Estimates, from a fitted model

For each compound: ML-estimated electrical resistivity [μΩ·cm]; ML-estimated incompressibility [GPa]; ML-estimated Debye temperature [kelvin]; ML-estimated highest phonon frequency [cm⁻¹]; ML-estimated formation enthalpy [eV/atom]
Nb1.5Mn0.5 (Im-3m, cubic), 24.2 190 340 281 -0.04
CoZrTaNbC4, 82 270 590 781 -0.57
FeMn, 51 140 450 255 -0.03
Pd12Dy2As7, 124 140 230 249 -0.68
Ba3N0.96S0.04, 128 13 97 263 -0.47
IrCd3 (P4_2/mnm, tetragonal), 66 100 210 190 -0.05
Cd0.64Pt0.36, 10.4 110 210 172 -0.33
In8Al2Te, 30.1 44 150 196 -0.09
GeNiLi, 29.2 75 330 384 -0.39
RuMgC, 95 160 410 831 -0.04
SrFe2As1.1P0.9, 186 73 320 359 -0.73
Ag2AlNd, 43.8 77 190 207 -0.38
Ni2InY, 33.7 100 290 225 -0.44
PtPb2Ca, 39.7 64 160 169 -0.57
Co9GdGe4, 120 160 380 349 -0.31
Sn3NiYb, 41.9 73 210 216 -0.49
BiCoAsO, 95 80 220 520 -0.67
TlCo2C, 58 150 290 702 0.22
Sn4Li3, 38.9 37 240 280 -0.29
PrAuB, 100 110 240 542 -0.56
Y3Rh2Ge, 86 90 250 229 -0.87
Cr2Ge2Rh, 139 140 360 293 -0.28
Mn23Pr6, 200 72 280 259 -0.08
Ru2CsAs2, 132 45 220 320 -0.47
V5Te2, 158 120 330 306 -0.31
Ce5MnSn3, 291 55 200 196 -0.71
Ti2PdF, 112 140 320 366 -1.50
OsC2, 41.5 380 610 951 0.23
CoAl2, 28.7 130 580 397 -0.40
W7Si3, 76 300 410 445 -0.16
Sn12Fe4Pr, 112 80 270 216 -0.15
BaBi6, 123 37 110 98.7 -0.32